ML-HSE predicts that NaBO2 (Cmc21, orthorhombic) has an ε_inf of 2.39.

ML-r2SCAN and r2SCAN+rVV10 predicts that SnSrBa3Te2S4 (R-3, rhombohedral) has an ε_inf of 5.78.

ML-r²SCAN gives Hf2ZnO5 (Cmcm, orthorhombic) an ε_inf of 3.81.

ML-HSE gives VHfSr2O6 (I4/m, tetragonal) an ε_inf of 4.58.

ML-HSE predicts that CsO2N5 (C2/c) has an ε_inf of 2.35.

ML-r²SCAN gives Ga6Zn9Al7Sb19As12 (P1, triclinic) a r2SCAN-calculated ε_inf of 13.0.

ML-r²SCAN gives Ti2MgSrO6 (R3, rhombohedral) an ε_inf of 4.49.

ML-r²SCAN gives Sr5CTi4O15 (Cmm2, orthorhombic) an ε_inf of 4.77.